Properties predicted by machine learning for known or invented materials

CoPt$_{2}$Pb$_{2}$ [Pnn2] by ML-r²SCAN -> Drude plasma energy ħΩ_p 3.29 eV
CsReBr6 [C2/c] by ML-r²SCAN+rVV10 -> Drude plasma energy ħΩ_p 0.73 eV
Hf$_{9}$InGe$_{2}$ [P321] by ML-r²SCAN -> Drude plasma energy ħΩ_p 2.37 eV
Hf$_{2}$FeNi$_{4}$Si$_{4}$ [Immm] by ML-r²SCAN -> Drude plasma energy ħΩ_p 1.75 eV
Ca$_{3}$Ag$_{2}$Ge$_{3}$ [Cmcm] by ML-r²SCAN -> Drude plasma energy ħΩ_p 3.12 eV
V$_{6}$Ga$_{2}$SiNi$_{3}$Mo$_{15}$ [Cm] by ML-r²SCAN -> Drude plasma energy ħΩ_p 2.68 eV
Hf$_{2}$Ti$_{3}$Nb$_{2}$Al$_{2}$Si$_{3}$ [Cm] by ML-r²SCAN -> Drude plasma energy ħΩ_p 2.49 eV
ScAuSnSb$_{3}$ [Cmcm] by ML-r²SCAN+rVV10 -> Drude plasma energy ħΩ_p 3.99 eV